Values estimated by a neural network for real and hypothetical materials (not simulated directly).

[ML-r²SCAN+rVV10 with HSE06 band edges] Cu(001)/TiO2-ended BaTiO3(001) (cubic perovskite structure) interface: electron Schottky barrier = -0.03 eV
[ML-r²SCAN] orthorhombic La3Zr2Cu27Ge12B6 (Imm2): E_form = -0.22 eV/atom
[ML-r²SCAN+U] tetragonal Mg14MnVO16 (P4/mmm): G-modulus = 128 GPa
[an ML model of the study of adsorption in HSE06+D4 (starting from r²SCAN+rVV10's structures)] trigonal K2NiC2(10-10) (P-3m1): ΔE_H* (HSE06+D4) = 0.01 eV
[ML-r²SCAN+rVV10] Pd4Se(001)/MgAu(100), lattice match 2 (remark: this method failed a lab check): work of separation = 3.33 J/m^2
[ML-HSE06] Sr3Ge2BiAs5 (P21): estimated band gap = 0.93 eV
[ML-r²SCAN+rVV10 with HSE06 band edges] I41md NbAs(001) on Pnma Sr3SiO(010) (remark: this method failed a lab check): electron Schottky barrier = 0.71 eV
[ML-r²SCAN] monoclinic Cs3Na3Li6Fe2O9 (C2): static k value = 11.0